Compound, Symmetry, Case, Method, Remark, Result
"LaScO3/K0.5Na0.5Nb0.5Sb0.5O3 heterojunction, strained to GdScO3 (001)", -, -, an ML model of a dielectric-dependent hybrid+SOC, this method failed a lab check, conduction band lineup (K0.5Na0.5Nb0.5Sb0.5O3 measured from LaScO3) -2.0 eV
rhombohedral V6(SrSi6)(Si2), "R-3, No. 148", -, ML-r²SCAN, -, incompressibility 129 GPa
tetragonal CsAg5Te3, "P42/mnm, No. 136", "Mg in an interstitial position (Mg_i), in the growth that favours it most", ML-r2SCAN+rVV10 with HSE06 band edges, further charges may be stable, formation energy with the Fermi level at midgap 1.8 eV
tetragonal Cd2ZrF8, "I-42m, No. 121", -, ML-r²SCAN, -, hole effective mass m_h* 5 m₀
amorphous SiO2/HfO2 gate stack with 75% Ba–25% Li oxide dipole layer, -, -, ML-r²SCAN, a learned potential made the glass; this method failed a lab check; the HfO2 is largely crystalline, V_t shift -1.30 V
hexagonal ThW6Si6, "P6/mmm, No. 191", -, ML-r²SCAN, -, shear elastic modulus 134 GPa
tetragonal Ba4Sr10Ca5Hf8, "P42/mmc, No. 131", -, ML-r²SCAN, -, incompressibility 19 GPa
orthorhombic ordered CdTe0.75S0.25, "Pmm2, No. 25", "H in an interstitial position (H_i), in the growth that favours it most", ML-r2SCAN+rVV10 with HSE06 band edges, further charges may be stable, formation energy with the Fermi level at midgap 1.5 eV
monoclinic BaAgCuGeS4, "C2, No. 5", -, ML-r²SCAN, -, enthalpy of formation -0.9 eV per atom
a-(Al2O3)0.86(Nb2O5)0.14, -, -, ML-r2SCAN+rVV10, a learned potential made the glass, E 152 GPa
a-Ga18Sb36Se8S38 (at.%), -, -, an ML model of a learned potential, -, ρ 4.6 g/cm3
GaP/Al0.0625Ga0.9375As on GaAs(001), -, -, ML-HSE06+SOC, this method failed a lab check, valence band lineup (GaP measured from Al0.0625Ga0.9375As) -0.2 eV
orthorhombic K3In2Te4, "Pnnm, No. 58", -, ML-r2SCAN+rVV10, -, bare plasma frequency ω_pl 1.6 eV
Li4CoF7, P1, "Co and Li on each other's sites, charge: 0", ML-r2SCAN+U, -, site-exchange energy for two neighboring atoms 0.6 eV
tetragonal Li9TaSb2O12, "I-42m, No. 121", (100) face, ML-r2SCAN+rVV10, -, E_surf 1.1 J m⁻²
orthorhombic Mg9P2Se6, "Cmcm, No. 63", (130) face, ML-r²SCAN, -, ionization potential 4.9 eV
rhombohedral SrLaMgAsO6, "R3, No. 146", -, ML-r²SCAN, -, enthalpy of formation -2.8 eV per atom
monoclinic ScZrCo, "Cm, No. 8", -, ML-r²SCAN, -, bare plasma frequency ω_pl 2.0 eV
single-layer GeS contacted by Ir(111), -, -, ML-r2SCAN+rVV10 with HSE06 band edges, this method failed a lab check, n-type Schottky barrier 1.0 eV
orthorhombic Hf3HgN, "Cmcm, No. 63", (131) face, ML-RPBE, -, Cl adsorption energy (RPBE) -2.6 eV
orthorhombic ZnGaAlO4, "Imma, No. 74", at 300 K, ML-r2SCAN+rVV10, -, isotopically pure lattice thermal conductivity 26 W m⁻¹ K⁻¹
tetragonal AgZn2BO4, "I-4, No. 82", -, ML-r²SCAN, -, incompressibility 165 GPa
SiN0.52O1.22/single-layer MoTe2, -, -, ML-r2SCAN with hybrid band edges, a learned potential made the glass; this method failed a lab check, conduction band lineup (Si1O1.22N0.52 measured from MoTe2) 2.1 eV
Er5P2At2I9Br, P2, -, ML-r2SCAN+rVV10, -, enthalpy of formation -1.4 eV per atom